# ML estimates

- Bi2CdO4 (P-1): ML-r2SCAN+rVV10 shear modulus 22.3 GPa
- melt-quenched amorphous Ga/B-doped Al2O3 (6 cation % Ga and 4 cation % B): ML-r2SCAN with HSE06's shift (remark: a learned potential made the glass; this method failed a lab check) predicted Tauc gap 5.25 eV
- La2YAlTe6 (Cm, No. 8): ML-r2SCAN+rVV10 formation energy -1.45 eV per atom
- InAlAs (In content 68.75%)/InAlAs (In content 25%) heterojunction on a (001) In0.8125Al0.1875As substrate: ML-HSE06 with spin–orbit coupling (remark: this method failed a lab check) hole barrier from the first layer into the second 0.07 eV
- H3C18N3Cl4F8 (P-1, No. 2): ML-r2SCAN and r2SCAN+rVV10 electronic permittivity 3.02
- PdIn2 (P4/mbm, No. 127): ML-r²SCAN shear modulus 33.5 GPa
- melt-quenched amorphous SiBON (27.7 at.% Si, 10.8 at.% B, 41.2 at.% O and 20.3 at.% N): ML-r2SCAN+rVV10 (remark: a learned potential made the glass) density 2.34 g/cm³
- Ge3PtO8 (P3221, No. 154), (10-11) face: ML-r²SCAN surface energy 1.13 J/m²
- Cd4Hg2Se3S3 (Cm, No. 8): ML-r²SCAN shear modulus 14.8 GPa
- SrTaSbO6 (P-31c, No. 163), (0001) face, from the bulk band edges: ML-HSE ionization energy 6.04 eV
- MgCd4Te5O (Pna21, No. 33): ML-r2SCAN and r2SCAN+rVV10 static dielectric constant 11.3
- Bi2CrO6 (Pca21, No. 29): ML-r²SCAN electronic permittivity 5.81
- Ba3Yb2Zr2Si16N28 (P3m1, No. 156): ML-r²SCAN formation energy -1.40 eV per atom
- AlGaN2(000-1)–ZrOs2 interface: ML-r2SCAN with HSE06 band edges (remark: this method failed a lab check) electron barrier 1.43 eV
- amorphous Si56Fe44 oxide: ML-r²SCAN (remark: a learned potential made the glass) static dielectric constant 6.43
- NaSrPS4 (P21/m, No. 11): ML-HSE predicted band gap 3.54 eV